compound  space group  system  functional  remark  result
NaSbO₃/SrHfO₃ on a (001) SrTiO₃ substrate  -  -  an ML model of a dielectric-dependent hybrid+SOC  this method failed a lab check  valence band offset (NaSbO₃ relative to SrHfO₃) -0.48 eV
β-Al₀.₅In₀.₅GaO₃/β-(Al₀.₇₅Ga₀.₂₅)₂O₃ on a (010) β-Al₀.₂₅In₀.₅Ga₁.₂₅O₃ substrate  -  -  an ML model of a dielectric-dependent hybrid+SOC  this method failed a lab check  valence band offset (β-Al₀.₅In₀.₅GaO₃ relative to β-Al₁.₅Ga₀.₅O₃) 0.31 eV
amorphous Lu₂Ti₂O₇/GaN gate stack  -  -  ML-r²SCAN with hybrid band edges  a learned potential made the glass; this method failed a lab check  electron barrier height 1.02 eV
Re (0001)/1L WSi₂N₄ contact  -  -  ML-r²SCAN+rVV10 with HSE06 band edges  this method failed a lab check  n-type Schottky barrier height 0.88 eV
yttrium hafnium germanide YHfGe  No. 129  (111) face  ML-DFT (LDA)  -  work function φ 4.01 eV
intermetallic Ti₆RuAl  No. 12  (101) face  ML-DFT (r2SCAN)  -  E_surf 2.12 J/m^2
CsSc₄O₆I  No. 2  -  ML-r²SCAN+rVV10  -  hole effective mass m_h* 1.63 m0
film of SrCl₂ (111) on Si (100)  -  -  ML-r²SCAN+rVV10 with HSE06 band edges  -  valence band offset (SrCl₂ relative to Si) -3.65 eV